Output of a DFT surrogate (not calculations):

50Al₂O₃-38.7ZrO₂-11.3La₂O₃ glass (mol%) was studied in ML-r2SCAN with HSE06's shift (remark: a learned potential made the glass; this method failed a lab check), where its predicted Tauc-plot optical bandgap equals 5.6 eV.

Within ML-HSE06, Al₁₀MgSe₈S₈ (R3̄m) is found to have a predicted bandgap of 2.2 eV.

the C15 HfMo₂(100)/cubic GaP(110) interface was studied in ML-r2SCAN+rVV10 with HSE06 band edges (remark: this method failed a lab check), where its Schottky barrier Φn equals 1.2 eV.

Within ML-r²SCAN, C14H10O6U (P2/c) is found to have a directionally averaged lattice thermal conductivity κl at room temperature for a monoisotopic composition (Peierls–Boltzmann equation, r2SCAN) of 1.7 W/(m K).